{"formula": "hexagonal aluminium trichloride", "sg": "P63/m, hexagonal", "xc": "ML-r2SCAN+rVV10", "hole effective mass [m₀]": 3.5}
{"formula": "TlICl4", "sg": "C2/c", "xc": "ML-r2SCAN+rVV10", "hole effective mass [m₀]": 3.6}
{"formula": "PbIn2I8", "sg": "Pca21", "xc": "ML-r2SCAN, averaged at 300 K, over all directions", "avg. mh* [m₀]": 3.14}
{"formula": "orthorhombic Sr2OSe", "sg": "Pmmn, orthorhombic", "xc": "ML-r²SCAN", "hole effective mass [m₀]": 0.96}